Estimates, from a fitted model

# ML-estimated bandgap [eV]
AlSiRhS$_{4}$, 1.99
Ca3Si0.3Ge0.7O, 0.82
HfHg3Te2Cl6, 2.75
Ga1.75Sb0.25Se0.3, 0.82
La$_{4}$Si$_{3}$S$_{6}$O$_{6}$, 4.22
Zn$_{2}$SeI$_{6}$, 2.49
Re$_{0.4}$W$_{0.6}$O$_{3}$, 2.18
Sm$_{2}$MnMgO$_{6}$, 2.42